Surrogate-model predictions

* ZrO2, substitutional Be on the Zr sublattice diffusing with a Zr vacancy [-6], monoclinic: ML-r2SCAN migration energy 2.06 eV
* Y3Al5O12 in Ia-3d, S migration by the interstitial mechanism, garnet, charge 0: ML-estimated HSE06 rate-limiting migration barrier 0.91 eV
* ZnO in P63mc, -3 state of the interstitial N atom, wurtzite: ML-HSE06 migration enthalpy 1.68 eV
* LiTaO3, interstitially diffusing B, q = +1, rhombohedral: ML-estimated HSE06 migration barrier 1.14 eV
* Al2O3 in R-3c, N migration by the interstitial mechanism, corundum, charge -1: ML-r2SCAN migration barrier 1.94 eV
* SiC in F-43m, Si-site Cu with an adjacent Si vacancy [-1], 3C: ML-r2SCAN diffusion barrier 4.36 eV
* zinc-blende AlAs, interstitial Ta, q = +2: surrogate r2SCAN migration barrier 1.9 eV